Surrogate-model predictions for materials that may not exist:

CuFe2 (P-3m1, trigonal) by ML-DFT-r2SCAN → net spin moment 1.81 μ_B/atom
YWN3 (P21/m) by ML-DFT-r2SCAN → electronic polarizability α_e 12 Å³ per formula unit
P2_1/m ZrTe3 (001)/Fd-3m HfMo2 (100) by ML-r2SCAN+rVV10 → contact potential difference 1.1 eV
La6RuSb2 (Cmmm) by ML-r2SCAN+rVV10 → Fermi-level spin polarization -1 %